Within ML-DFT-r2SCAN, TiAu4Ga intermetallic in Cmmm, orthorhombic is found to have a shear modulus of 35 GPa.
Within ML-r2SCAN+rVV10, Sc4Bi3Sb in Pm-3m is found to have a bulk modulus of 68 GPa.
the Eu/N-terminated diamond(100) interface was studied in ML-DFT-r2SCAN, where its interface energy equals 1.0 J/m².
Within ML-DFT-r2SCAN, nickel rhodium telluride (NiRhTe4) in P2/m, monoclinic is found to have a plasma frequency of 4.2 eV.
calcium copper arsenide (CaCuAs) in P63/mmc, hexagonal was studied in ML-r2SCAN+rVV10, where its estimated band gap equals 0.1 eV.
Within ML-DFT-r2SCAN, the Sr2Mg(BS3)2(001) surface in C2/m, monoclinic is found to have an ionization potential of 5.3 eV.
Fm-3m ThSe(100) on Pm-3m BaSnO3(100) was studied in ML-r2SCAN+rVV10 (remark: this method failed a lab check), where its work of separation equals 2.8 J/m².
the NiGe/InAlP2(110) interface was studied in ML-DFT-r2SCAN, where its interface energy equals 1.0 J/m².
amorphous Se29Ga10As4S57 was studied in ML-DFT-HSE06 (remark: a learned potential made the glass), where its estimated gap without tail states equals 2.2 eV.
Be2SiS4 in I-42m, tetragonal was studied in ML-r2SCAN and r2SCAN+rVV10, where its electronic permittivity equals 5.0.
Au2CuGa in P4/mmm was studied in ML-DFT-r2SCAN, where its estimated band gap equals 0.0 eV.
Substitutional Cr on the Sb site in YPtSb (yttrium platinum antimonide) in F-43m, cubic (growth conditions giving the lowest defect formation energy) was studied in ML-r2SCAN with HSE06 band edges (remark: further charges may be stable), where its formation energy with Fermi level in mid gap equals 1.6 eV.
Within ML-DFT-r2SCAN, GaFe2BSe6 in Pmn21, orthorhombic (T = 300 K) is found to have an isotopically pure lattice thermal conductivity of 4 W/(m K).
Within ML-DFT-r2SCAN, a neutral Ru vacancy in HfRu7 intermetallic in P-6m2, hexagonal (under ruthenium-rich conditions) is found to have a formation energy of 2.0 eV.
Within ML-r2SCAN with HSE06 band edges, a Ga self-interstitial in strontium gallium oxide (Sr3Ga2O6) in R3, rhombohedral (growth conditions giving the lowest defect formation energy) (remark: further charges may be stable) is found to have a formation energy with Fermi level in mid gap of 0.8 eV.
SnSeS in P21/c, monoclinic was studied in ML-r2SCAN+rVV10, without spin-orbit coupling, over all directions, where its electron effective mass equals 0.4 m_e.
Within an ML model of a dielectric-dependent hybrid+SOC, a β-Al0.25In0.5Ga1.25O3/β-Ga2O3 heterostructure, strained to β-Ga2O3 (−201) (remark: this method failed a lab check) is found to have an electron barrier from the first layer into the second of 0.0 eV.
The (111) surface of In2ZrI4Cl2 in C2/m (from the bulk band edges) was studied in ML-r2SCAN+rVV10, where its ionization potential equals 5.9 eV.
Within ML-DFT-r2SCAN, the (101) surface of PdAgAu in I41/amd is found to have a surface energy of 1.3 J/m2.
Within ML-DFT-r2SCAN, La5Si3 on GaP(110) is found to have an interface energy of -1.0 J/m².
Within ML-DFT-r2SCAN, the (101) surface of calcium actinium aluminum silicide (CaAc5Al3Si4) in I4mm, tetragonal is found to have an adsorption energy of H by r2SCAN of -0.8 eV.
Y2O2Si3 in C2/m, monoclinic was studied in ML-DFT-r2SCAN, where its plasma frequency equals 2.3 eV.
lutetium copper bismuth oxide (Lu14Cu7Bi2O31) in P1, triclinic was studied in ML-DFT-HSE06, where its estimated band gap equals 2.7 eV.
hafnium zirconium silver boride (Hf2Zr5Ag5B6) in Cmmm, orthorhombic was studied in ML-DFT-r2SCAN, where its estimated band gap equals 0.0 eV.
Within ML-DFT-r2SCAN, melt-quenched amorphous Al-In-Zn-Si-O (cation ratio Al:In:Zn:Si = 35:29:27:9) (remark: a learned potential made the glass) is found to have a static dielectric constant of 11.
Within ML-r2SCAN on a learned potential's paths, Mn migration by the vacancy mechanism in ScMn3Si2 in P6/mmm (path: the easiest) is found to have a migration barrier of 1.4 eV.
The (10-1) surface of strontium germanide (Sr6Ge) in C2/m, monoclinic was studied in ML-DFT-r2SCAN, where its surface energy equals 0.4 J/m2.
Within ML-DFT-HSE06, Sr4Ga6H12(H2) in R3 is found to have a formation energy of -0.3 eV/atom.
KTh2Ga2Sn2N2 in R-3m, rhombohedral was studied in ML-r2SCAN+rVV10, where its formation energy equals -0.9 eV/atom.
Within ML-HSE06+SOC, an Al0.625In0.375Sb/Al0.375In0.625As heterostructure, strained to In0.375Al0.625As (001) (remark: this method failed a lab check) is found to have a hole barrier from the first layer into the second of 1.0 eV.
Within ML-r2SCAN with HSE06's shift, melt-quenched amorphous Zn-Zr-O (cation ratio Zn:Zr = 75:25) (remark: a learned potential made the glass; this method failed a lab check) is found to have an estimated Tauc gap of 3.4 eV.
magnesium indium antimonide (Mg4In15Sb) in P4/mmm, tetragonal was studied in ML-DFT-r2SCAN, where its formation energy equals 0.0 eV/atom.